Machine-learning estimates (not calculations).

| Crystal | Space group | Method | Mean field temperature [K] |
|---|---|---|---|
| Si₂₆H₂₄MnN₆Ge₂S₂ | P-1 | ML-r²SCAN+rVV10 | 22 |